Machine-learning estimates, not calculations

{"compound": "zinc blende GaAs", "system": "Sr–Ga defect pair (Sr_Ga–Ga_As)", "method": "surrogate HSE06", "remark": "shallow levels aren't counted", "(+1/0) donor level above the valence band [eV]": 0.27}
{"compound": "α-quartz SiO2", "space_group": "P3_221", "system": "vacancy–As defect pair (V_O–As_O)", "method": "ML-HSE06", "remark": "shallow levels aren't counted", "(+1/0) donor level above the valence band [eV]": 3.89}
{"compound": "h-BN", "system": "Na–Mg defect pair (Na_i–Mg_B)", "method": "estimated HSE06", "remark": "shallow levels aren't counted", "(+1/0) donor level above the valence band [eV]": 1.05}
{"compound": "C-type Y2O3", "system": "Na–Al defect pair (Na_Y–Al_Y)", "method": "ML-HSE06", "remark": "shallow levels aren't counted", "(+1/0) donor level above the valence band [eV]": 0.81}
{"compound": "zircon-type HfSiO4", "system": "W–In defect pair (W_Hf–In_Si)", "method": "estimated HSE06", "remark": "shallow levels aren't counted", "(+1/0) donor level above the valence band [eV]": 3.36}
{"compound": "sinoite (Si2N2O)", "system": "Nb–Be defect pair (Nb_Si–Be_Si)", "method": "ML-HSE06", "remark": "shallow levels aren't counted", "(0/-1) acceptor level above the valence band [eV]": 1.08}
{"compound": "C", "space_group": "Fd-3m", "system": "Mg on C's site next to interstitial Fe", "method": "ML-predicted HSE06", "remark": "shallow levels aren't counted", "(+1/0) donor level above the valence band [eV]": 1.68}
{"compound": "ordered Hf0.5Zr0.5O2", "space_group": "Pc", "system": "Si–F defect pair (Si_Hf–F_O), modeled as an ordered alloy", "method": "surrogate HSE06", "remark": "shallow levels aren't counted", "(-3/-5) transition level above the valence band [eV]": 5.42}
{"compound": "β-Ga2O3", "space_group": "C2/m", "system": "interstitial Cl next to interstitial Cu", "method": "ML-predicted HSE06", "remark": "shallow levels aren't counted", "(+3/+2) triple donor level above the valence band [eV]": 1.46}
{"compound": "rutile GeO2", "space_group": "P42/mnm", "system": "Ca on Ge's site next to Sb on Ge's site", "method": "ML-predicted HSE06", "remark": "shallow levels aren't counted", "(+1/0) donor level above the valence band [eV]": 0.65}
{"compound": "rutile SnO2", "space_group": "P42/mnm", "system": "Ba on Sn's site next to interstitial Mn", "method": "surrogate HSE06", "remark": "shallow levels aren't counted", "(+1/0) donor level above the valence band [eV]": 2.03}
{"compound": "3C-SiC", "space_group": "F-43m", "system": "H–Cr defect pair (H_i–Cr_i)", "method": "ML-HSE06", "remark": "shallow levels aren't counted", "(+1/0) donor level above the valence band [eV]": 1.64}
{"compound": "zinc blende ZnSe", "system": "O–O defect pair (O_i–O_i)", "method": "estimated HSE06", "remark": "shallow levels aren't counted", "(+1/0) donor level above the valence band [eV]": 0.12}
{"compound": "diamond cubic Si", "space_group": "Fd-3m", "system": "vacancy of Si next to interstitial Fe", "method": "ML-HSE06", "remark": "shallow levels aren't counted", "(-1/-2) double acceptor level above the valence band [eV]": 1.1}
{"compound": "2H-WSe2", "system": "Mg–Hf defect pair (Mg_W–Hf_W)", "method": "ML-HSE06", "remark": "shallow levels aren't counted", "(0/-1) acceptor level above the valence band [eV]": 0.16}
{"compound": "wurtzite AlN", "space_group": "P63mc", "system": "Ag on Al's site next to a vacancy of Al", "method": "surrogate HSE06", "remark": "shallow levels aren't counted", "(0/-1) acceptor level above the valence band [eV]": 1.82}